{"formula": "3C-SiC with an a-Dy0.9Ta0.1O1.6 overlayer", "xc": "ML-r2SCAN with hybrid band edges", "remark": "a learned potential made the glass; this method failed a lab check; 4f levels left out", "electron barrier [eV]": 2.73}
{"formula": "4H-SiC with an a-Sc2Mg2O5 overlayer", "xc": "ML-r2SCAN with hybrid band edges", "remark": "a learned potential made the glass; this method failed a lab check", "electron barrier [eV]": 0.47}